Machine-learning estimates, not calculations

{"compound": "SiC", "space_group": "#186", "system": "migration of the vanadium interstitial, 4H, q = +2", "method": "ML-HSE06", "migration barrier [eV]": 3.12}